Rough figures, taken from calculations and perturbed at random

[approximate HSE06] monoclinic HfO2 in P21/c, Sr substituting for Hf beside Sn on the Hf site (remark: the host may rearrange around Sn_Hf–Sr_Hf(0)): E(0/-2) − E_VBM = 1.84 eV